Estimates from a network trained on simulations for known or invented materials (not calculations):

[ML-r²SCAN] (001) tetragonal Fr2MgGeS4 surface (space group I-42m): ionization energy = 3.8 eV
[ML-LDA] orthorhombic Cu2PdSn intermetallic (space group Pmmn): B0 = 165 GPa
[ML-HSE06 with spin–orbit coupling] InAs/In0.25Al0.75P0.625Sb0.375 on InP(001) (remark: this method failed a lab check): conduction-band edge of In0.25Al0.75P0.625Sb0.375 above that of InAs = 0.9 eV
[ML-r²SCAN with HSE06 band edges] YGe/CdZnTe2(001) interface (remark: this method failed a lab check): Ec − EF at the interface = 0.4 eV
[ML-r²SCAN] non-crystalline Hf–Al–La–O–N (14.5 at.% Hf, 12.1 at.% Al, 12.5 at.% La, 51.2 at.% O and 9.8 at.% N) (remark: a learned potential made the glass): static dielectric constant = 19
[ML-r²SCAN] hexagonal zirconium tungsten telluride (Zr6WTe2) (space group P-62m): B0 = 116 GPa
[ML-r²SCAN with HSE06's shift] amorphous Al70Si21Zr9 oxide (remark: a learned potential made the glass; this method failed a lab check): estimated Tauc optical gap = 5.7 eV
[ML-r²SCAN+rVV10] non-crystalline Al–W–O–N (30.3 at.% Al, 10.6 at.% W, 22.4 at.% O and 36.6 at.% N) (remark: a learned potential made the glass): elastic modulus = 176 GPa
[an ML model of a learned potential] amorphous Al67Si22Sc11 oxide: ρ_mass = 2.8 g/cc
[ML-r²SCAN+rVV10] Zn(0001)/Pt2Si(112) (ThH2 type) (remark: this method failed a lab check): work of separation = 2.1 J/m²
[ML-r²SCAN] Zn2SnTe4 (space group I-42m): ε∞ (r2SCAN) = 9
[ML-r²SCAN+rVV10] amorphous B57Hf29La14 oxide (remark: a learned potential made the glass): formation energy per atom (E_form) = -3.1 eV atom⁻¹
[ML-r²SCAN+D3] amorphous As18Si15Se67 (remark: a learned potential made the glass): formation energy per atom (ΔEf) = -0.2 eV atom⁻¹
[ML-r²SCAN+rVV10 with HSE06 band edges] AuIn2(111) contact to 1L-ZrNCl (remark: this method failed a lab check): Ec − EF at the interface = 0.2 eV
[ML-r²SCAN] Re3Ti on an amorphous HfO2 substrate (remark: a learned potential made the glass; this method failed a lab check): effective work function = 3.8 eV
[ML-HSE06] monoclinic strontium tungsten oxide (SrWO4) (space group P2/c): electronic part of the relative permittivity (εel) = 3.5
[ML-r²SCAN+rVV10] HfTe3(001) on a Zr2Se(010) substrate (remark: this method failed a lab check): work of separation = 1.8 J/m²
[ML-HSE06] (210) CaFe2O4-type BaLa2O4 surface, from the bulk band edges: ionization energy = 5.1 eV
[ML-r²SCAN+rVV10] Ru(0001)/ZnO(10−10) (wurtzite type) (remark: this method failed a lab check): work of separation = 1.9 J/m²
[ML-r²SCAN with HSE06 band edges] monoclinic gallium aluminum nitride (GaAl2N3) (space group Cc), carbon dopant on a nitrogen site (C_N) (remark: further charges may be stable): E(0/-) - E_VBM = 1.7 eV
[ML-r²SCAN with HSE06 band edges] YTaO4 (space group C2/c), Mn on Y's site, in the growth that favours it most (remark: further charges may be stable): energy of defect formation with the Fermi level at the gap centre = 0.9 eV
[ML-r²SCAN+rVV10] non-crystalline K52.9Nb5.9O41.2 (remark: a learned potential made the glass): elastic modulus = 25 GPa
[ML-r²SCAN] HfTaN (space group P-3m1) (remark: without LO-TO splitting): highest phonon wavenumber at q = 0 (without LO–TO splitting) = 546 cm⁻¹
[ML-r²SCAN+rVV10] monoclinic potassium sodium tungsten sulfide (KNaWS4) (space group Pm), W and K on each other's sites, charge: 0: formation energy of a close antisite pair = 5.3 eV
[ML-r²SCAN+rVV10 with HSE06 band edges] Ga(010) contact to 1L-ZrS3 (remark: this method failed a lab check): Ec − EF at the interface = 0.1 eV
[ML-r²SCAN] K2Ag2TiS4 (space group C222): CBM effective mass = 1.3 m₀
[ML-r²SCAN+rVV10 and PBEsol+U] monoclinic thallium bismuth tin sulfide (TlBiSnS3) (space group P21/m): electronic part of the relative permittivity (εel) = 14
[ML-r²SCAN+U] orthorhombic magnesium iron gallium oxide (MgFeGaO4) (space group Imma), (110) face: ionization energy = 5.5 eV
[ML-HSE06] trigonal Cs2TlTe2Cl9 (space group P-3m1): estimated electronic band gap = 2.6 eV
[ML-PBEsol] orthorhombic yttrium hafnium gallium antimonide (Y2Hf4Ga3Sb3) (space group Cmcm), (310) face: surface energy = 1.3 J/m²
[ML-r²SCAN+U] Cu3NiCr4O12 (space group Im-3): ωp = 1.2 eV
[ML-r²SCAN] orthorhombic Cr8Si2N11 (space group Cmmm): estimated electronic band gap = 0.0 eV